Estimates, from a fitted model

For each compound: ML-estimated thermal conductivity [W/(m K)]; ML-estimated volume per atom [Å³ per atom]; ML-estimated Debye temperature [K]; ML-estimated compression modulus [GPa]
Ba0.6La0.001F2.4 is 1.30 15.3 220 38
CaCS3 is 1.62 21 304 37
Li1.8Si1.2 is 9.3 15.8 538 41
Ca1.008Mg0.984Al0.0001Fe0.0049Mn0.003C2O6 is 5.7 10.6 582 100
Ag3Al2Li6CsTe8 is 0.61 27 182 28
V2Ti2In2O3 is 3.47 13.3 356 130
Pt3Ga2Hf is 8.6 15.8 239 190
LiY0.99Er0.01F4 is 5.6 12.0 429 80